At the ML-r2SCAN level, the copper arsenide CuAs [Pnma, No. 62] shows a bulk resistivity at room temperature of 27.9 μΩ cm.
At the ML-HSE06 level, the (100) face of ScSbSe₃ [P2₁/m, No. 11] (from the bulk band edges) shows an ionisation energy of 5.17 eV.
At the ML-r2SCAN+rVV10 with HSE06 band edges level, the interface between Zr(0001) and Cu₂O(111) shows an n-type Schottky barrier height of 0.84 eV.
At the ML-r2SCAN+rVV10 level, the interface between Pt₃Sn(111) and Ni₂Si(100) (remark: this method failed a lab check) shows an ideal work of separation (W_sep) of 3.21 J m⁻².
According to ML-HSEsol, CaIn4Te7 [P1] (remark: without LO-TO splitting) has an ω_max(Γ) of 220 1/cm.
According to ML-r2SCAN, quasi-harmonic to first order, CuY₃GeS₇ [P6₃, No. 173] has an average linear CTE at room temperature (r2SCAN) of 11.4 ×10⁻⁶ K⁻¹.
According to ML-PBEsol, the (001) face of vanadium molybdenum nitride V₃MoN₄ [P4̄m2, No. 115] has an E_vac − EF of 3.68 eV.
According to ML-r2SCAN, Co2Pt6Sn [Fmmm] has a B0 of 223 GPa.
At the ML-r2SCAN level, the (100) face of HgAs₂O₄ [F4̄3m, No. 216] shows a surface formation energy of 0.18 J m⁻².
At the ML-r2SCAN level, the (101̄) face of TiGe₁₁N₁₆ [Pm, No. 6] shows a surface formation energy of 1.78 J m⁻².
According to ML-r2SCAN, the (110) face of CuLi₂O₂F [C2/m, No. 12] (from the bulk band edges) has an ionisation energy of 5.86 eV.
At the ML-r2SCAN+rVV10 level, bilayer Ac2S3 (remark: this method failed a lab check) shows an interfacial work of separation of 0.336 J m⁻².
At the ML-HSE06 level, Na_Sr in strontium dialuminate [C2/c, No. 15] (remark: further charges may be stable) shows an E(0/-) - E_VBM of 0.61 eV.
At the ML-r2SCAN+rVV10 level, GeS₃ [P2₁/c, No. 14] shows an estimated energy band gap of 2.28 eV.
According to ML-HSE06, S-Sb-As glass (21 at.% Sb and 13 at.% As, balance S) (remark: a learned potential made the glass) has an estimated electronic gap not counting tail states of 2.09 eV.
According to ML-r2SCAN with HSE06's shift, amorphous Nb91Bi9 oxide (remark: a learned potential made the glass; this method failed a lab check) has an estimated Tauc-plot optical bandgap of 4.06 eV.
At the ML-r2SCAN level, K3ReO4(OH)2 [P21/m] shows an effective mass (holes) of 24.1 m_e.
At the ML-r2SCAN+rVV10 level, InTlBrCl [R3m, No. 160] shows an effective mass (holes) of 0.48 m_e.
According to ML-r2SCAN+rVV10, the cesium indium phosphide Cs₆InP₃ [Imm2, No. 44] has an estimated energy band gap of 0.76 eV.
According to ML-r2SCAN with HSE06 band edges, ScAs/β-Ga₂O₃(2̄01) (remark: this method failed a lab check) has an n-type Schottky barrier height of -0.10 eV.
At the ML-r2SCAN+rVV10 level, Fd-3m C(100) on I4/mcm BaTe2(101) (remark: this method failed a lab check) shows a separation work of 1.52 J m⁻².
According to ML-r2SCAN, the Zr-Ru-Ga compound ZrRu₄Ga₃ [R3̄m, No. 166] has an estimated energy band gap of 0.00 eV.
At the ML-r2SCAN level, the Sc-Nb compound ScNb₈ [I4/mmm, No. 139] shows a ħω_p (r²SCAN) of 5.38 eV.
At the ML-r2SCAN+rVV10 level, amorphous Si50Ge22Y19B9 oxide (remark: a learned potential made the glass) shows a volumetric mass density of 3.22 g/cm³.